Estimated by a model fitted to DFT

estimated r²SCAN+rVV10 gives BaNb4O6(100)/MgO(100) (remark: this method failed a lab check: work of separation) a work of separation of 2.58 J/m².
estimated r²SCAN+rVV10 gives CaCd2As2(0001)/AlP(110) a work of separation of 0.77 J/m².
estimated r²SCAN+rVV10 gives Pm-3m ScPt3(100) on Fm-3m CdF2(111) (remark: this method failed a lab check: work of separation) a work of separation of 1.4 J/m².
estimated r²SCAN+rVV10 gives C2/m CuAl(11-2) on I-42d ZnSnSb2(110) (remark: this method failed a lab check: work of separation) a work of separation of 1.55 J/m².
estimated r²SCAN+rVV10 gives Fm-3m Ni(111) on Fd-3m PrMg2(111) a work of separation of 3.17 J/m².
estimated r²SCAN+rVV10 gives BeO(11−20) with a Sr(001) overlayer (remark: this method failed a lab check: a work of adhesion's change between two substrates) a work of separation of 0.47 J/m².
estimated r²SCAN+rVV10 predicts that SrHfO3(001)/CaZrO3(100) has a work of separation of 3.22 J/m².
estimated r²SCAN+rVV10 gives Fd-3m ZrMo2(110) on Fm-3m MnS(100) (remark: this method failed a lab check: work of separation) a work of separation of 2.42 J/m².
estimated r²SCAN+rVV10 gives Co2FeAl(110)/ScPt3(110) a work of separation of 4.57 J/m².
estimated r²SCAN+rVV10 gives Si2N2O(110)/Ta2O5(110) a work of separation of 1.68 J/m².
estimated r²SCAN+rVV10 gives RbLaS2(0001)/Bi2Te3(0001) a work of separation of 0.23 J/m².
estimated r²SCAN+rVV10 gives B6O(0001)/Cu2O(111) a work of separation of 2.88 J/m².
estimated r²SCAN+rVV10 gives hexagonal MoTe2(0001)/AgInTe2(110) a work of separation of 0.23 J/m².
estimated r²SCAN+rVV10 predicts that P63/mmc Zr(0001) on P-3m1 Ni2In3(10-10) has a work of separation of 3.32 J/m².
estimated r²SCAN+rVV10 gives PdGa(100)/cubic ZrO2(110) (remark: this method failed a lab check: work of separation) a work of separation of 1.17 J/m².
estimated r²SCAN+rVV10 predicts that LaMg3(111)/Na2HgO2(110) (remark: this method failed a lab check: work of separation) has a work of separation of 2.57 J/m².
estimated r²SCAN+rVV10 predicts that CaWO4(112) with a La(111) overlayer (remark: this method failed a lab check: a work of adhesion's change between two substrates) has a work of separation of 1.18 J/m².
estimated r²SCAN+rVV10 gives C2/c GdNbO4(010) on P-3m1 Nd2O3(01-11) a work of separation of 1.34 J/m².
estimated r²SCAN+rVV10 predicts that Cr2AlC(0001)/SrGeTeO6(0001) (remark: this method failed a lab check: work of separation) has a work of separation of 0.56 J/m².
estimated r²SCAN+rVV10 predicts that YSi(010)/MnTiO3(0001) (remark: this method failed a lab check: work of separation) has a work of separation of 2.11 J/m².
estimated r²SCAN+rVV10 predicts that Mo5Si3(101)/Ta2C(0001) has a work of separation of 4.95 J/m².
estimated r²SCAN+rVV10 gives Co2MnSn(110)/TaN(10-10) (P-6m2) a work of separation of 2.44 J/m².
estimated r²SCAN+rVV10 gives N-ended Ti3AlN(001) with an Ag(001) overlayer (remark: this method has passed no lab check, and failed one on pairs that react) a work of separation of 1.89 J/m².
estimated r²SCAN+rVV10 predicts that IrO2(110) with a Ca(001) overlayer (remark: this method has passed no lab check, and failed one on pairs that react) has a work of separation of 3.9 J/m².
estimated r²SCAN+rVV10 gives ScB2(10-11)/Cu3Au(111) a work of separation of 2.99 J/m².
estimated r²SCAN+rVV10 predicts that R-3 La4Ti3O12(10-14) on Pbca PdS2(001) has a work of separation of 0.51 J/m².
estimated r²SCAN+rVV10 predicts that R-3c LaCuO3(01-12) on P4mm BaTiO3(110) (remark: this method failed a lab check: work of separation) has a work of separation of 1.92 J/m².
estimated r²SCAN+rVV10 gives Pd5B2(100)/Sr3V2O8(01-12) (remark: this method failed a lab check: work of separation) a work of separation of 0.89 J/m².
estimated r²SCAN+rVV10 predicts that R-3 BiI3(01-12) on R-3m Sb2Te3(0001) has a work of separation of 0.21 J/m².
estimated r²SCAN+rVV10 gives Rb2TeCl6(100)/OsAl2(001) a work of separation of 0.39 J/m².
estimated r²SCAN+rVV10 gives HoTl(100)/La3TaO7(100) (remark: this method failed a lab check: work of separation) a work of separation of 1.95 J/m².
estimated r²SCAN+rVV10 gives Pbcn Mo2C(111) on P42/mnm RuIn3(001) (remark: this method failed a lab check: work of separation) a work of separation of 2.9 J/m².